ML estimates for possibly hypothetical materials (not calculations)

ML-r²SCAN run on tetragonal NiPtTa4 (P4/mcc, No. 124) finished: predicted band gap = 0.00 eV
ML-r2SCAN with HSE06's shift run on amorphous Nb64Zr36 oxynitride with 50% N (remark: a learned potential made the glass; this method failed a lab check) finished: predicted Tauc gap = 2.88 eV
ML-r2SCAN+rVV10 run on HgMn3S4 (Pmn21) finished: electron band mass = 0.50 mₑ
ML-r²SCAN run on monoclinic Fe4Ni5Sn(20-1) (C2/m, No. 12) finished: electron work function = 4.46 eV
ML-r2SCAN+rVV10 run on cubic AgCuRu (F-43m, No. 216), neutral Ru vacancy defect, in the ruthenium-rich limit finished: energy of formation = 0.95 eV
ML-r²SCAN run on hexagonal CaRh3Sn2 (P6/mmm, No. 191) finished: predicted band gap = 0.00 eV
ML-r2SCAN+rVV10 run on hexagonal YGa2(10-11) on top of W(100) [Im-3m] (remark: this method failed a lab check) finished: W_sep = 3.76 J m⁻²
ML-r2SCAN+U+rVV10 run on CuVMoO6 (C2/m), (112) surface finished: VBM depth below vacuum = 6.47 eV
ML-r2SCAN+rVV10 run on orthorhombic C5H6MnP8 (Fdd2, No. 43) finished: electron band mass = 4.2 mₑ
ML-r²SCAN run on monoclinic LaMgO4 (Cm, No. 8) finished: effective mass of a hole (m*h) = 3.8 mₑ
ML-r²SCAN run on monoclinic As2FeMn (C2/m, No. 12) finished: predicted band gap = 0.00 eV
ML-r2SCAN+D3 run on Ge–As–Te–Se glass (37 at.% Ge, 22 at.% As, 14 at.% Te and 27 at.% Se) (remark: a learned potential made the glass) finished: per-atom formation energy = -0.01 eV/atom